Estimated by a model fitted to DFT

Within ML-HSE06 hybrid DFT, Nb on Hf's site next to P on Hf's site in monoclinic HfO2 [P21/c] (remark: shallow levels aren't counted) is found to have a (+1/0) thermodynamic transition level above the valence band edge of 3.95 eV.